Machine-learning estimates, not calculations

We ran surrogate r²SCAN+rVV10 on LaOBr(001) covered by CdTe(100) and found that its work of separation is 0.19 J/m².